These calculated values have been blurred a little, so none is exact

| Crystal | Symmetry | System | Theory | Remark | Result |
|---|---|---|---|---|---|
| Hf0.5Zr0.5O2 in hafnia's polar orthorhombic form, with Hf and Zr in alternate (001) planes | - | diffusing Li interstitials [+1] | approximate r2SCAN | - | long-range migration barrier (along [1 0 0]) 0.91 eV |
| monoclinic ZrO2 | P21/c | Ge substituting for Zr as a nearest neighbour of Ti on the Zr sublattice | approximate HSE06 | - | ε(0/-2) referenced to the valence band edge 3.53 eV |
| Si | Fd-3m | migration of interstitial Hf, diamond-cubic, charge +1, unpaired electrons: 3 | approximate HSE06 | If the spin changes on the way, to 1 unpaired electrons, the barrier in r2SCAN could be as low as 2.18 eV; If the spin changes on the way, to 1 unpaired electrons, the barrier in HSE06 could be as low as 2.21 eV | diffusion barrier (in all three dimensions) 2.77 eV |
| SiC | - | interstitial H atoms [-1], 4H | approximate r2SCAN | - | long-range migration barrier (within the (0 0 1) plane) 2.11 eV |
| HfO2 | Pca21 | extra O atom between lattice sites next to F on the O sublattice | approximate HSE06 | the host may rearrange around F_O–O_i(+1) | reaction energy gain for F_O(+1) + O_i(0) → F_O–O_i(+1) -0.01 eV |
| B1 MgO | - | 1NN complex of one N atom in place of a host O atom with a vacancy left by a missing Mg atom | approximate HSE06 | N_O–v_Mg can rearrange into a lower defect | binding energy (positive if they attract) (N_O(+1) + v_Mg(-2) → N_O–v_Mg(-1)) 2.02 eV |
| cubic Y2O3 | Ia-3 | Al at a site normally held by Y as a nearest neighbour of substitutional Ge on the Y site | approximate HSE06 | - | binding energy of the +2 complex 0.85 eV |
| anatase TiO2 | - | Cu(i)(+1) | approximate r2SCAN | - | migration barrier (in all three dimensions) 0.36 eV |
| sapphire (Al2O3) | - | complex of a F_O substitution and substitutional Ge on the Al sublattice | approximate HSE06 | - | binding energy (positive if they attract) (F_O(+1) + Ge_Al(+1) → F_O–Ge_Al(+2)) -0.43 eV |
| GaAs | F-43m | vacancy-mediated nitrogen diffusion, zinc-blende, on As's site, paired with a vacancy of As, charge +1 | approximate r2SCAN | - | activation energy for migration (in all three dimensions) 2.5 eV |
| α-quartz SiO2 | P3221 | nearest-neighbor pair of substitutional nitrogen on the oxygen sublattice and a N_O substitution | approximate HSE06 | - | energy released by the reaction N_O(0) + N_O(+1) → N_O–N_O(+1) 2.47 eV |
| CdTe | - | As_Te with a neighbouring V_Te, q = +1, zinc-blende | approximate HSE06 | - | migration energy (in all three dimensions) 1.72 eV |
| monoclinic Ga2O3 | - | complex of substitutional Be on the Ga site and N at a site normally held by O at nearest-neighbour separation | approximate HSE06 | - | binding energy (positive if they attract) (Be_Ga(-1) + N_O(-1) → Be_Ga–N_O(-2)) -0.94 eV |
| wurtzite AlN | P63mc | nearest-neighbor pair of a Sc atom occupying an Al site and Be in place of one Al atom | approximate HSE06 | - | binding energy of the pair in charge state 0 0.62 eV |
| HfSiO4 | I41/amd | single O vacancy as a nearest neighbour of the Si_Hf substitutional defect | approximate HSE06 | - | location of ε(-1/-2) above the valence band edge 4.67 eV |
| zinc-blende GaP | - | diffusing Ag interstitials [+1] | approximate r2SCAN | - | migration energy (in all three dimensions) 0.34 eV |
| InGaZnO4 | P2/m | Mg on Zn's site next to Zn on Ga's site, an ordered alloy | approximate HSE06 | - | binding energy (positive if they attract) (Mg_Zn(0) + Zn_Ga(-1) → Mg_Zn–Zn_Ga(-1)) -0.14 eV |
| wurtzite GaN | - | vacancy of Ga next to a vacancy of N | approximate HSE06 | - | binding energy (positive if they attract) (v_Ga(-3) + v_N(+1) → v_Ga–v_N(-2)) 3.11 eV |
| BN | - | diffusing Pt interstitials with charge 0, zinc-blende | approximate r2SCAN | - | kinetic barrier to long-range diffusion (in all three dimensions) 4.37 eV |